formula	space group	case	theory	remark	result
Y$_{4}$Cu$_{7}$Fe	P-3m1, trigonal	(10-11) slab	ML-r2SCAN	-	work function 3.01 eV
ordered In$_{0.5}$Al$_{0.5}$N	Pmc2$_{1}$, orthorhombic	Si substituting for N	ML-HSE06	further charges may be stable	transition level above valence band (+1/0) 1.55 eV
La3ThIr6O24	P-1	-	ML-HSE06	-	estimated band gap 0.80 eV
Ru$_{3}$Pt$_{5}$	Cmmm, orthorhombic	-	ML-r2SCAN	-	plasma frequency 5.89 eV
interface of La$_{0.5}$Bi$_{0.5}$Al$_{0.75}$Sc$_{0.25}$O$_{3}$ with CaSnO$_{3}$, coherently strained to (001)-oriented SrTiO$_{3}$	-	-	an ML model of a dielectric-dependent hybrid + spin-orbit coupling	this method failed a lab check	electron barrier from the first layer into the second -0.10 eV
K$_{2}$Cr$_{3}$S$_{6}$	C2/m, monoclinic	-	ML-r2SCAN	-	plasma frequency 1.24 eV
Lu3Co2Si3	Cmcm	-	ML-r2SCAN	-	estimated band gap 0.00 eV
Lu$_{2}$MoO$_{6}$	R-3m, rhombohedral	-	ML-PBE0	-	electronic permittivity 4.50
Gd$_{5}$Bi$_{8}$TeS$_{4}$	P-3m1, trigonal	-	ML-r2SCAN+rVV10	-	plasma frequency 3.72 eV
FeRuIrGe	P2$_{1}$/m, monoclinic	-	ML-r2SCAN	-	plasma frequency 3.68 eV
amorphous Zr$_{19.9}$Mg$_{12.8}$Si$_{4.9}$O$_{62.4}$	-	-	ML-r2SCAN+rVV10	a learned potential made the glass	density 4.44 g/cm³
Cs2NaPO4	P21/m	O migration by the vacancy mechanism, charge: -2, path: the easiest	ML-HSE06 on a learned potential's paths	-	migration barrier 0.58 eV
Sr$_{6}$MgBe$_{3}$As$_{4}$Se$_{4}$	Pnnm, orthorhombic	neutral vacant Se site, under selenium-rich conditions	ML-r2SCAN+rVV10	-	formation energy 5.27 eV
Ca$_{2}$TmNbO$_{6}$	Imm2, orthorhombic	(110) slab	ML-r2SCAN	-	surface energy 1.12 J/m²
CuAuTa2Se5	P2/m	-	ML-r2SCAN+rVV10	-	estimated band gap 0.00 eV
ordered In$_{0.5}$Ga$_{0.5}$P	I-42d, tetragonal	(111) slab	ML-r2SCAN+rVV10	-	surface energy 1.11 J/m²
amorphous Si$_{19.5}$Zn$_{16.7}$Zr$_{2.7}$O$_{61.1}$	-	-	ML-r2SCAN+rVV10	a learned potential made the glass	Young's modulus 76 GPa
Fe$_{2}$ReSi	Fm-3m, cubic	-	ML-r2SCAN	-	plasma frequency 4.20 eV
Ba4US6	R-3c	-	ML-r2SCAN+rVV10	-	hole mass 12.5 m_e
BaLa$_{2}$ZnSe$_{4}$S	I4/mcm, tetragonal	-	ML-G0W0 with spin-orbit coupling	-	estimated band gap 2.35 eV
PrCr$_{2}$Mn$_{20}$	Fd-3m, cubic	-	ML-r2SCAN	-	formation energy 0.04 eV per atom
TiNiN	P-62m, hexagonal	-	ML-r2SCAN	-	shear modulus 123 GPa
ordered Cd$_{0.5}$Zn$_{0.5}$SiAs$_{2}$	C2/m, monoclinic	-	ML-r2SCAN+rVV10, without spin-orbit coupling, over all directions	-	mean electron effective mass 0.190 electron masses
a-Y0.91Al0.05Ti0.04O1.52	-	-	ML-r2SCAN+rVV10	a learned potential made the glass	Young's modulus 114 GPa